Within ML-r²SCAN, CaTiMoO6 [P-31c, no. 163] is found to have a gap slope with pressure of 6 meV/GPa.

sodium zinc phosphate (NaZnPO4) [P63, no. 173] was studied in ML-r²SCAN, where its gap slope with pressure equals 45 meV/GPa.

Within ML-r2SCAN+U, Ga2FeTeO6 [P1] is found to have a gap slope with pressure of 8 meV/GPa.

Pb2RaO(TeO3)2BrF [P-1, no. 2] was studied in ML-r²SCAN, where its gap slope with pressure equals -60 meV/GPa.